Machine-learning estimates for possibly hypothetical materials.

ML-r²SCAN+rVV10 run on CuP4S3Br (space group P-1), at 300 K finished: 50% quantile of the κL-weighted phonon frequency distribution = 33.1 cm⁻¹
ML-r²SCAN run on trigonal MnAlIO6 (space group P312, trigonal), T = 300 K finished: 50% quantile of the κL-weighted phonon frequency distribution = 83.0 cm⁻¹